Neural-network predictions (not first-principles results):

Q: What does ML-r²SCAN give for Ir1 Mn1 O4 (1 0 0) [I4_1md]?
A: The surface energy σ is 1.50 J m⁻².

Q: What does ML-HSE06 give for interstitial N (N_i) in Ge2 K1 N3 [Cmc2_1] (remark: further charges may be stable)?
A: The trap level Et − Ev (0/-1) is 2.44 eV.

Task: estimate the ML-r²SCAN result for CaRu2C2 [Fddd].
Answer: heat of formation -0.16 eV/atom

Task: estimate the ML-PBEsol result for RuFeB2 [Amm2].
Answer: room-temperature resistivity 31.2 μΩ cm

Q: What does ML-HSE06 give for C30H30N2O16Tm2 [P-1] (remark: 4f levels left out)?
A: The estimated energy band gap is 4.42 eV.

Task: estimate the ML-r2SCAN+U result for F6 Fe1 Ni1 Sn1 [P4_2nm].
Answer: modulus of rigidity 23.6 GPa

Q: What does ML-r²SCAN give for the largely disordered W3Pt–a-Al2O3 interface (remark: a learned potential made the glass)?
A: The unrelaxed W_sep is 2.66 J m⁻².

Q: What does ML-HSE06 + SOC give for Al0.625Ga0.375As/Zn0.875Mg0.125S on AlAs(001) (remark: this method failed a lab check)?
A: The conduction band step from Al0.625Ga0.375As to Zn0.875Mg0.125S is -0.24 eV.

Q: What does ML-r2SCAN+rVV10 with HSE06 band edges give for 1L-PtSe2 in contact with Rh (110) (remark: this method failed a lab check)?
A: The Schottky barrier to the conduction band is 1.09 eV.

Q: What does ML-r²SCAN give for ZnAl6SiP8 [Imm2] (temperature: 300)?
A: The isotope-pure κph at room temperature, averaged over directions (BTE, r2SCAN) is 38 W m-1 K-1.

Q: What does ML-r²SCAN give for B12 V5 [R-3m]?
A: The estimated energy band gap is 0.00 eV.

Task: estimate the ML-r2SCANh result for Y3BO6 [Cmc21].
Answer: static εr 12.8

Task: estimate the ML-r2SCAN+rVV10 result for the tin–niobium anti-site defect pair in Nb1 Rb2 S4 Sn1 [P2_1] (charge: 0).
Answer: E_f (close antisite pair) 1.89 eV

Q: What does ML-HSE06 give for Cs2 Cu2 Te4 Zr1 [C222]?
A: The estimated energy band gap is 1.94 eV.

Q: What does ML-r2SCAN+rVV10 give for amorphous Si91Mo9 oxide (remark: a learned potential made the glass)?
A: The mass per unit volume is 2.46 g/cc.

Task: estimate the ML-r²SCAN result for Ba2 In12 Pd7 [P-6].
Answer: modulus of rigidity 24.9 GPa

Q: What does ML-r2SCAN with HSE06 band edges give for interstitial C (C_i) in C6H7ClO4S [P2_12_12_1] (remark: further charges may be stable)?
A: The trap level Et − Ev (+1/0) is 1.69 eV.

Task: estimate the ML-r2SCAN+rVV10 result for Cu (111) in contact with Ti2N (110) (remark: this method failed a lab check).
Answer: work of separation (WoS) 3.03 J m⁻²

Task: estimate the ML-r²SCAN result for the crystalline Sc3Ti–a-Al2O3 interface (remark: a learned potential made the glass; this method failed a lab check).
Answer: WF_eff 3.35 eV

Q: What does ML-r²SCAN give for a neutral O vacancy in Sr2Ta5O9 [P4/mmm] (O-rich)?
A: The defect formation enthalpy ΔHf is 6.05 eV.

Q: What does ML-r²SCAN give for NiRu3Ga4 [P4/mmm]?
A: The incompressibility is 213 GPa.

Q: What does ML-r²SCAN give for V5Si3 on AlSb(110)?
A: The interfacial energy per unit area (γ_int) is 1.61 J m⁻².

Task: estimate the ML-r²SCAN result for Ag1 Ba2 Ru1 [Fm-3m].
Answer: modulus of rigidity 13.5 GPa

Task: estimate the ML model of a dielectric-dependent hybrid + SOC result for the LaAl0.25Sc0.75O3/LaScO3 heterojunction, strained to Y0.5Bi0.5ScO3 (001) (remark: this method failed a lab check).
Answer: valence band step from LaScO3 to LaAl0.25Sc0.75O3 0.01 eV